Surrogate-model predictions

P6₄22 TaSi₂(0001) on a Fm3̄m PtSn₂(111) substrate was studied in surrogate r²SCAN+rVV10, where its work of separation equals 2 J/m².
Within surrogate r²SCAN+rVV10, Fm-3m CoSi2(111) on R3m NiS(10-11) is found to have a work of separation of 2 J/m².
Within surrogate r²SCAN+rVV10, Pm3̄n Nb₃Pt(110) on a Pm3̄m ScF₃(110) substrate (remark: this method failed a lab check: work of separation) is found to have a work of separation of 1.2 J/m².
Pm3̄m VTc(110) on a P4₂/ncm AuBr(001) substrate was studied in surrogate r²SCAN+rVV10 (remark: this method failed a lab check: work of separation), where its work of separation equals 1.7 J/m².
P6₃/mmc Ta₂AlC(0001) on a P6/mmm LaZn₅(0001) substrate was studied in surrogate r²SCAN+rVV10, where its work of separation equals 4.3 J/m².
P4/mmm FePt(001) on a R3̄m NaRhO₂(101̄4) substrate was studied in surrogate r²SCAN+rVV10 (remark: this method failed a lab check: work of separation), where its work of separation equals 2.5 J/m².
Cmce BaSiN₂(010) on an Ia3̄ Pr₂O₃(110) substrate was studied in surrogate r²SCAN+rVV10, where its work of separation equals 0.8 J/m².
Pnma GeSe(001) on a P4₂/mnm TiO₂(100) substrate was studied in surrogate r²SCAN+rVV10, where its work of separation equals 0.4 J/m².
the CuZn(110)/Nb₂O₅(110) interface was studied in surrogate r²SCAN+rVV10 (remark: this method failed a lab check: a work of adhesion's change between two substrates), where its work of separation equals 0.9 J/m².
Within surrogate r²SCAN+rVV10, the Ta(110)/InTaO₄(010) interface (remark: this method failed a lab check: a work of adhesion's change between two substrates) is found to have a work of separation of 3 J/m².
P4/mmm PdHg(101) on a Pm3̄m ScAl₃(111) substrate was studied in surrogate r²SCAN+rVV10, where its work of separation equals 2.8 J/m².
Fd-3m ZnAl2S4(111) on P-3m1 SrZn2As2(0001) was studied in surrogate r²SCAN+rVV10, where its work of separation equals 1 J/m².
Within surrogate r²SCAN+rVV10, Fm-3m Au(100) on R-3m MoB2(01-12) is found to have a work of separation of 2.9 J/m².
Within surrogate r²SCAN+rVV10, the K(110)/NbN(110) interface (remark: this method has passed no lab check, and failed one on pairs that react) is found to have a work of separation of 1.2 J/m².
Within surrogate r²SCAN+rVV10, Pm3̄n V₃Si(111) on a Pm3̄m Po(100) substrate is found to have a work of separation of 2.9 J/m².
R-3m PdCoO2(01-12) on Fd-3m YNi2(110) was studied in surrogate r²SCAN+rVV10, where its work of separation equals 3.1 J/m².
Pm-3m ScRh3(100) on Pnma CoB(210) was studied in surrogate r²SCAN+rVV10, where its work of separation equals 4.6 J/m².
I4̄2d AgGaTe₂(101) on a C2/c Ta₂O₅(100) substrate was studied in surrogate r²SCAN+rVV10, where its work of separation equals 0.3 J/m².
Within surrogate r²SCAN+rVV10, I4/mmm In(001) on a C2/m Sc₂Si₂O₇(010) substrate (remark: this method failed a lab check: work of separation) is found to have a work of separation of 0.7 J/m².
Im3̄m Li(110) on a Pnma SrZrO₃(010) substrate was studied in surrogate r²SCAN+rVV10 (remark: this method failed a lab check: work of separation), where its work of separation equals 1.1 J/m².
Fm3̄m ScB₁₂(110) on a F4̄3m InSb(110) substrate was studied in surrogate r²SCAN+rVV10 (remark: this method failed a lab check: work of separation), where its work of separation equals 1.6 J/m².
Within surrogate r²SCAN+rVV10, Pm-3m FeRh(110) on C2/c BiVO4(11-1) (remark: this method failed a lab check: work of separation) is found to have a work of separation of 1.6 J/m².
P3₁21 Te(101̄0) on an I4/mmm La₂O₂Te(103) substrate was studied in surrogate r²SCAN+rVV10, where its work of separation equals 0.5 J/m².
Within surrogate r²SCAN+rVV10, P6₃/mmc Ti₂AlN(0001) on a P4/mmm MnIr(110) substrate is found to have a work of separation of 5.3 J/m².
Within surrogate r²SCAN+rVV10, Pmc2₁ InGaN₂(100) [wurtzite (11-20)] on a R3̄m B₆P(011̄2) substrate is found to have a work of separation of 3.5 J/m².
Pbam Ru₅Si₃(010) on a P6₃/mmc Zr(101̄0) substrate was studied in surrogate r²SCAN+rVV10, where its work of separation equals 4.7 J/m².
Within surrogate r²SCAN+rVV10, I4₁/amd ZrSiO₄(110) on an I4/mcm RbN₃(001) substrate is found to have a work of separation of 0.6 J/m².
Within surrogate r²SCAN+rVV10, Pbam Ru₅Si₃(010) on a Pna2₁ CdP₂(010) substrate (remark: this method failed a lab check: work of separation) is found to have a work of separation of 2 J/m².
Fm3̄m VN(100) on a P6/mmm ScB₂(101̄1) substrate was studied in surrogate r²SCAN+rVV10, where its work of separation equals 2.5 J/m².
P6₃/mmc Zn(101̄0) on a P4₂/mnm NiF₂(100) substrate was studied in surrogate r²SCAN+rVV10 (remark: this method failed a lab check: work of separation), where its work of separation equals 0.5 J/m².
I4/mcm Mo₅Ge₃(110) on an Imm2 Cu₂GeTe₃(121) substrate was studied in surrogate r²SCAN+rVV10, where its work of separation equals 2.4 J/m².
Within surrogate r²SCAN+rVV10, I41/amd Mo2N(100) on I41md NbAs(103) is found to have a work of separation of 2.7 J/m².